Within ML-DFT (r2SCAN), Ba3La3In2Rh2 [Pm] is found to have an unscreened free-carrier plasma energy ħω_p of 1.80 eV. Sn8Pb2Ge [Immm, No. 71] was studied in ML-DFT (r2SCAN), where its unscreened free-carrier plasma energy ħω_p equals 6.40 eV. Within ML-DFT (r2SCAN), Ca2Y [I4/mmm] is found to have an unscreened free-carrier plasma energy ħω_p of 2.27 eV. Within ML-DFT (r2SCAN), La2In5Sn [Pbam, No. 55] is found to have an unscreened free-carrier plasma energy ħω_p of 4.97 eV. La2Ru3Sn5 [Ibam, No. 72] was studied in ML-DFT (r2SCAN), where its unscreened free-carrier plasma energy ħω_p equals 1.51 eV. Within ML-DFT (r2SCAN), Nb3Mo13 [Amm2, No. 38] is found to have an unscreened free-carrier plasma energy ħω_p of 7.42 eV. Within ML-DFT (r2SCAN), Ca2Yb [Fm-3m, No. 225] is found to have an unscreened free-carrier plasma energy ħω_p of 2.68 eV. Within ML-DFT (r2SCAN), titanium diantimonide (TiSb2) [I4/mcm, No. 140] is found to have an unscreened free-carrier plasma energy ħω_p of 1.68 eV. Within ML-DFT (r2SCAN), Al2Zn3BiPd4Au [I4/mmm, No. 139] is found to have an unscreened free-carrier plasma energy ħω_p of 5.55 eV. Within ML-DFT (r2SCAN), CaPt2Fe [P4/mmm, No. 123] is found to have an unscreened free-carrier plasma energy ħω_p of 4.04 eV. Ti3Nb3Co4Cu12Pt2 [P-3m1, No. 164] was studied in ML-DFT (r2SCAN), where its unscreened free-carrier plasma energy ħω_p equals 2.32 eV. Within ML-DFT (r2SCAN), HoRu2Si2 [I4/mmm] is found to have an unscreened free-carrier plasma energy ħω_p of 4.71 eV.